Approximate values from a learned model for possibly hypothetical materials:

[ML-r²SCAN] (011̄8) rhombohedral SrPd₃Si₅ surface in R3m: surface energy = 0.98 J/m²
[ML-r²SCAN+rVV10] amorphous Se86Pb14 oxide (remark: a learned potential made the glass): formation energy = -1.09 eV/atom
[ML-r²SCAN+rVV10 with HSE06 band edges] SiO₂(110) (I4̄2d)/TiO₂(100) (P4₂/mnm) heterojunction: valence offset (film less substrate) = -1.38 eV
[ML-r²SCAN+U] Ti2Sn3Ge3O16 in P-31m: electron effective mass = 1.10 electron masses
[ML-r²SCAN+rVV10] monoclinic BaSr₃Ni₂Sb₄ in C2/m: formation energy = -0.89 eV per atom
[ML-r²SCAN+rVV10] SiMoO5 in I4/mmm: predicted band gap = 1.40 eV
[ML-r²SCAN] trigonal Sr₅₂Y₅Sc₁₅Zn₈ in P3m1: shear modulus = 10.4 GPa
[ML-r²SCAN] W₃Pt on a-HfSiO₄, with 4.5 O/nm² at the interface (remark: a learned potential made the glass): unrelaxed work of separation = 1.54 J/m²
[ML-r²SCAN] Zr2TaMnInC in Amm2: predicted band gap = 0.00 eV
[ML-r²SCAN+rVV10] BaHf6N8 in R32: bulk modulus = 183 GPa
[ML-r²SCAN with HSE06's shift] melt-quenched amorphous Se-As-Ga (22 at.% As and 19 at.% Ga, balance Se) (remark: a learned potential made the glass; this method failed a lab check): predicted Tauc gap = 1.54 eV
[ML-r²SCAN+rVV10] hexagonal CaF₂ in P6̄2m, temperature: 300 K: isotopically pure lattice thermal conductivity = 3.4 W/(m K)
[ML-r²SCAN+U] YbSiO3 in C2/c: electron effective mass = 0.46 electron masses
[ML-r²SCAN+rVV10] cubic NiAl(110) on tetragonal MgTa₂O₆(101) (remark: this method failed a lab check): work of separation = 0.98 J/m²
[ML-r²SCAN+rVV10] rhombohedral Cs₃La₃ZrS₈ in R3̄m: predicted band gap = 2.33 eV
[ML-HSE06 + spin-orbit coupling] Hg₀.₀₆₂₅Cd₀.₉₃₇₅S/Hg₀.₆₈₇₅Mg₀.₃₁₂₅S heterostructure grown on GaAs(001) (remark: this method failed a lab check): electron barrier from the first layer into the second = -0.39 eV
[ML-r²SCAN] monoclinic Sc₃In₂N₄ in C2/m: plasma frequency = 3.05 eV
[an ML model of the study of adsorption in HSE06 (starting from r²SCAN+rVV10's structures)] (213) tetragonal Zn₂TeSe surface in I4̄2d: adsorption energy of O by HSE06 = 2.02 eV
[ML-r²SCAN+rVV10] CaHg2 in P6/mmm, (11-22) surface: work function = 3.36 eV
[ML-r²SCAN] tetragonal Sc₂Zn₅SiB₂ in P4/mbm, B and Si on each other's sites, charge: 0: energy to exchange two nearby atoms = 1.70 eV
[ML-r²SCAN] LiPbZrVO6 in R3, (0001) surface, from the bulk band edges: ionization energy = 5.29 eV
[ML-r²SCAN] I in the W matrix (T = 600 K): free energy of segregation to grain boundaries = -2.36 eV
[ML-r²SCAN] monoclinic CoTaTe₂ in Pm: shear modulus = 19.8 GPa
[ML-r²SCAN+rVV10 with HSE06 band edges] P4/mmm MnPt(101) on P-3m1 Ge2Sb2Te5(0001) (remark: this method failed a lab check): electron barrier = -0.08 eV